Rough figures, taken from calculations and perturbed at random.

If approximate r²SCAN (Ansatz, on a learned potential's structure, grain ang: 15, mesh ang: 32, relaxed ang: 10) is used for a Σ11(113) grain boundary in Rh with Si in hole 1, the resulting segregation energy per defect is -1.0 eV.
If you need the segregation energy per defect for the S-doped Cu Σ17(410) grain boundary (tight substitutional site), approximate r²SCAN (Ansatz, relaxing) gives about -1.0 eV.
The approximate r²SCAN (Ansatz, on a learned potential's structure, grain ang: 15, mesh ang: 32, relaxed ang: 10) prediction for the segregation energy per defect of the Cu Σ5(210) grain boundary with S at both interstitial site 1 and the loose substitutional site is -1.31 eV.
For reference, the approximate r2SCAN segregation energy per defect for a Σ13(320) grain boundary in Cu with S for its tight atom is about -0.45 eV.
With exchange and correlation described by approximate r²SCAN (Ansatz, on a learned potential's structure, grain ang: 14, mesh ang: 24, relaxed ang: 10), the segregation energy per defect for a Σ5(210) grain boundary in Ir with Cl for its roomy atom is about -2.2 eV.
[approximate r2SCAN] The segregation energy per defect for a (11-21) grain boundary in Ru with S in hole 1 and S in hole 2 and S for its roomy atom and S for its tight atom is about -2.19 eV.
Approximate r2SCAN | a (20-23) grain boundary in Ru, second form, with S in hole 1 | segregation energy per defect | about -2.0 eV
The approximate LDA (VASP, on a learned potential's structure, mesh ang: 32) functional places the segregation energy per defect for the C-doped Mo Σ5(310) GB (tight-site substitution) at -2.51 eV.
Approximate r2SCAN | a Σ5 (100) twist grain boundary in Cu with O at interstitial site 2 and substitutional S at the tight site | segregation energy per defect | about -0.17 eV
In the case of a Σ13(134) iridium grain boundary with F substituted at the spacious site, N substituted at the compressed site and one C atom in interstitial void 3, the segregation energy per defect from approximate r²SCAN (Ansatz, on a learned potential's structure, mesh ang: 24, spin orbit: True) is -0.73 eV.
As for a Σ17(410) grain boundary in Mo with substitutional O at the loose site, the segregation energy per defect with approximate r2SCAN comes out at -0.62 eV.
Next is the Ru (101̄2) grain boundary with C at interstitial site 3, where approximate r²SCAN (Ansatz, on a learned potential's structure, mesh ang: 32) puts the segregation energy per defect at 0.1 eV.
Approximate r²SCAN (Ansatz, mesh ang: 45) | the Co Σ27(115) GB with Si segregated to the small-volume substitutional site | segregation energy per defect | -0.33 eV
For the segregation energy per defect for the second variant of the Σ7(123) boundary in molybdenum with one carbon atom in interstice 1 and another substituting for the host atom at the crowded site, the approximate r²SCAN (VASP, on a learned potential's structure, cutoff ev: 450, grain ang: 13, mesh ang: 32, relaxed ang: 9, semicore: True) value is about -1.40 eV.
We consider a Σ11(332) grain boundary in molybdenum with carbon occupying interstitial position 1, for which the approximate LDA (VASP, on a learned potential's structure, mesh ang: 32) segregation energy per defect is -2.3 eV.
Here the segregation energy per defect for a Σ11(113) grain boundary in cobalt with carbon occupying interstitial position 1 is given by approximate r2SCAN as -0.7 eV.
